Estimated by a model fitted to DFT

We ran ML-estimated r²SCAN+rVV10 on HfTe2(0001) (P-3m1) deposited on Ag2SeO4(001) (Fddd) (remark: this method failed a lab check: work of separation) and found that its work of separation is 0.38 J m-2.